Task: estimate the ML-r²SCAN result for a neutral Al vacancy in InAl3Sb4 (space group P-43m) (Al-rich).
Answer: total magnetic moment change ΔM 1.49 Bohr magnetons

Task: estimate the ML-r2SCAN+rVV10 and r2SCAN result for HgSc₂Te₄ (space group I4̄, #82).
Answer: hydrostatic piezoelectric strain coefficient (magnitude) 0.25 pC/N

Task: estimate the ML-r²SCAN result for Si<sub>6</sub>Ga<sub>5</sub>Sn (space group C2/m).
Answer: ε″ (interband, 1 eV) 10.2

Task: estimate the ML-GGA-PBEsol result for W3O3Ni (space group P63/m).
Answer: Young's modulus 222 GPa

Task: estimate the ML-r²SCAN result for Ba<sub>3</sub>Ti<sub>2</sub>Zn<sub>7</sub>Pd<sub>5</sub> intermetallic (space group P-6m2).
Answer: ε″ (interband, 1 eV) 37.6

Task: estimate the ML-r2SCAN shifted to the HSE06 gap result for sodium potassium technetium oxide (NaK<sub>2</sub>TcO<sub>4</sub>) (space group Pmmm).
Answer: estimated optical absorption onset relative to E<sub>g</sub> 0.124 eV

Q: What does ML-r2SCAN+U give for iron copper fluoride (Fe<sub>6</sub>CuF<sub>12</sub>) (space group P-1)?
A: The largest sphere-integrated spin magnetic moment is 3.62 Bohr magnetons.

Q: What does ML-r²SCAN give for Zn<sub>3</sub>Co<sub>2</sub>Ir<sub>4</sub>Pt<sub>9</sub> intermetallic (space group P4/mmm)?
A: The product of resistivity and electron mean free path along the least favourable axis is 25.9 ×10⁻¹⁶ Ω m².

Task: estimate the ML-r²SCAN result for Y<sub>6</sub>Pd<sub>23</sub> intermetallic (space group Fm-3m).
Answer: specific heat at constant volume at 298 K 0.234 J/(g K)

Q: What does ML-r2SCAN+U give for KMg<sub>2</sub>GaP<sub>2</sub>O<sub>10</sub> (space group P3<sub>1</sub>21)?
A: The estimated ∂E<sub>g</sub>/∂(ln V) is -4.22 eV.

Task: estimate the ML-r²SCAN result for strontium gold germanide (Sr<sub>3</sub>Au<sub>2</sub>Ge<sub>2</sub>) (space group C2/m).
Answer: ε″ (interband, 3 eV) 8.8

Q: What does ML-r2SCAN shifted to the HSE06 gap give for cesium tin oxide (Cs<sub>4</sub>SnO<sub>4</sub>) (space group C2/m)?
A: The refractive index along the c axis at 589 nm is 1.82.